Estimates for ideal, clean interfaces

## orthorhombic YF3(010)/zircon-type HfSiO4(101) interface
estimated r2SCAN+rVV10 results
work of separation per unit area: 0.95 J m⁻²

## Al3Sc(111) deposited on cubic perovskite-structured SrMoO3(110)
estimated r2SCAN+rVV10 results
remark: this method has passed no lab check, and failed one on pairs that react
interface separation energy: 1.92 J m⁻²

## hexagonal Ti5Si3(0001)/rhombohedral UO2F2(0001) interface
estimated r2SCAN+rVV10 results
remark: this method failed a lab check: work of separation
work of separation per unit area: 2.27 J m⁻²

## fcc Pd(111)/rhombohedral RbLuSe2(10-14) interface
estimated r2SCAN+rVV10 results
remark: this method failed a lab check: work of separation
work of separation per unit area: 1.38 J m⁻²

## W(110) deposited on Si-terminated caesium chloride-structured RuSi(111)
estimated r2SCAN+rVV10 results
remark: this method has passed no lab check, and failed one on pairs that react
interface separation energy: 4.38 J m⁻²

## P4/mmm FeNi(101) on F-43m InP(111)A
estimated r2SCAN+rVV10 results
remark: this method failed a lab check: work of separation
work of separation per unit area: 2.23 J m⁻²

## cubic Co2MnSi(110)/tetragonal PrOI(001) interface
estimated r2SCAN+rVV10 results
remark: this method failed a lab check: work of separation
work of separation per unit area: 0.33 J m⁻²

## Pm-3m FeCo(110) on Pna21 ZnCl2(100)
estimated r2SCAN+rVV10 results
remark: this method failed a lab check: work of separation
work of separation per unit area: 1.09 J m⁻²

## cubic AuZn(111)/zinc-blende AlSb(111)B interface
estimated r2SCAN+rVV10 results
remark: this method failed a lab check: work of separation
work of separation per unit area: 1.82 J m⁻²

## trigonal Pr2O3(0001)/tetragonal TeO2(110) interface
estimated r2SCAN+rVV10 results
work of separation per unit area: 1.27 J m⁻²

## MoSi2-type OsAl2(101)/cubic NaCl(100) interface
estimated r2SCAN+rVV10 results
work of separation per unit area: 0.36 J m⁻²

## Pm-3m PrHg(110) on P21/c Ca3WO6(010)
estimated r2SCAN+rVV10 results
remark: this method failed a lab check: work of separation
work of separation per unit area: 1.63 J m⁻²